Compound	Space group	Method	Ionization potential (IP) [eV]
BiIrS(010) surface	#29	ML-r²SCAN+D4	5.14